SnTe (space group P2_12_12_1), (102) surface / ML-r2SCAN+rVV10 / tensile surface stress averaged over directions: 0.13 N/m
MoMn2P4 (space group Immm), (011) surface / ML-r2SCAN / tensile surface stress averaged over directions: 0.42 N/m
Ta4ZnGa3Mo4Rh4 (space group C2/c), (100) surface / ML-r2SCAN / tensile surface stress averaged over directions: 2.68 N/m
Al2GaCl6 (space group F-43m), (210) surface / ML-r2SCAN+U / tensile surface stress averaged over directions: 0.14 N/m